These notes report only estimates from a machine-learned model of what the named methods would give, not calculations or measurements. Some random noise has been added.

For the Sn(100)/CaF₂(111) interface with 7.0e14 H atoms per square centimetre (remark: not checked against measurements), ML-r2SCAN meta-GGA gives the film-substrate work of separation (including relaxation, with the impurity remaining on the surface where it is more stable) as about 0.12 J/m².
In the case of Nb₂O₅(111) coated with W(110), with a sheet density of 1.4e15 C atoms per cm² at the boundary (remark: not checked against measurements), the work of separation after relaxation from ML-r2SCAN meta-GGA is 0.2 J/m².
The work of adhesion (energy per area to part the interface into relaxed surfaces, leaving the impurity where the energy is lower) for In(101) bonded to Ni₂Si(210) with H at an areal density of 2.4 nm^-2 in between (remark: this method has passed no lab check, and failed one on pairs that react), according to ML-r2SCAN+rVV10, is 1.7 J/m².
The short answer is that the ML-r2SCAN+rVV10 relaxed separation work for the NiAl(110)/Sc-terminated ScB₂(112̄1) interface with 0.43 ML of B (remark: this method has passed no lab check, and failed one on pairs that react) is about 3.12 J/m².
Turning to the Ca(111)-on-Al-terminated Ti₂AlC(0001) interface carrying 4.1 atoms of F per square nanometre (remark: not checked against measurements), the ML-r2SCAN meta-GGA relaxed separation energy per unit area amounts to 1.3 J/m².
As for the Be(0001)-on-Mo-terminated MoB₂(0001) interface carrying an amount of B equivalent to 0.57 ML (remark: this method has passed no lab check, and failed one on pairs that react), the impurity-modified work of separation with ML-r2SCAN+rVV10 comes out at 3.8 J/m².
For Ir(001) on NaF(001) with 2/3 ML of P trapped beneath the film (remark: not checked against measurements), we find the ML-r2SCAN meta-GGA relaxed work of separation to be 0.1 J/m².
Going by ML-r2SCAN+rVV10, the interfacial work of separation (both surfaces relaxed, impurity retained by the one that binds it more strongly) for the Ir(001)/YVO₄(100) boundary decorated with a sheet density of 1.0e15 Cl atoms per cm² (remark: this method failed a lab check: a work of adhesion's change between two substrates) should be about 0.47 J/m².
Within the ML-r2SCAN meta-GGA approximation, the relaxed film-substrate work of separation for the Rh(001)-on-quartz-structured SiO₂(0001) interface carrying 1.2e15 atoms/cm² of O (remark: not checked against measurements) takes the value about 0.1 J/m².
In the case of Au(001) in contact with NaF(001) across an interface containing O at a coverage of 1.15 ML (remark: not checked against measurements), the film-substrate work of separation (including relaxation, with the impurity remaining on the surface where it is more stable) from ML-r2SCAN meta-GGA is 0.03 J/m².
Based on ML-r2SCAN+rVV10, the relaxed adhesion energy (work per area to split the interface, minimized over which surface keeps the impurity) for an interface holding 8.2 Mg atoms per square nanometre between In(101) and B-terminated Mo₂B(001) (remark: this method has passed no lab check, and failed one on pairs that react) is estimated at 1.6 J/m².
[ML-r2SCAN meta-GGA] The work of separation (relaxed, with the impurity staying on whichever surface gives the lower energy) for an interface holding F at a dose of 6.1e14 cm^-2 between NiAl(110) and Mo₂C(111) (remark: not checked against measurements) is 0.5 J/m².
